| formula | space group | functional | atomisation energy per atom [eV/atom] |
|---|---|---|---|
| In₂Pt₉Zn | P4/mmm | ML-r²SCAN | 5.18 |
| LiCeBiSe₄ | Imma | ML-r2SCAN+rVV10 | 3.99 |
| CsLu8Ti2N9 | I4/m | ML-r²SCAN | 6.11 |
| RuRh₂ | Cmcm | ML-r²SCAN | 5.80 |